Surrogate-model predictions

{"formula": "4H-silicon carbide", "sg": "P63mc", "case": "complex of a Se-on-Si substitution and a N interstitial defect (Se_Si–N_i)", "xc": "ML-estimated HSE06", "E_bind for neutral pair from neutral constituents (isolated defects minus complex) [eV]": 1.42}
{"formula": "β-gallium(III) oxide", "sg": "C2/m", "case": "complex of a Ta-on-Ga substitution and a H interstitial defect (Ta_Ga–H_i)", "xc": "ML-estimated HSE06", "E_bind for Ta_Ga^{••} + H_i^{•} -> (Ta_Ga–H_i)^{•••} (isolated defects minus complex) [eV]": -0.69}